Rough figures, taken from calculations and perturbed at random

At the approximate hybrid DFT (HSE06) level, a Cd-on-Ga substitution in GaN shows a charge-state transition level (0/-1) under the CBM of 3.21 eV.
At the approximate hybrid DFT (HSE06) level, the In-Be pair (In<sub>Ga</sub>–Be<sub>Ga</sub>) in β-Ga<sub>2</sub>O<sub>3</sub> [C2/m] shows a donor ionization energy (+1/0) of 3.32 eV.
According to approximate hybrid DFT (HSE06), a F-on-C substitution in 4H-SiC has a charge-state transition level (+3/+1) under the CBM of 1.95 eV.
At the approximate hybrid DFT (HSE06) level, a Mg-on-Hf substitution in ferroelectric orthorhombic HfO<sub>2</sub> (remark: the host may rearrange around Mg_Hf(+1); the host may rearrange around Mg_Hf(0)) shows a donor ionization energy (+1/0) of 5.85 eV.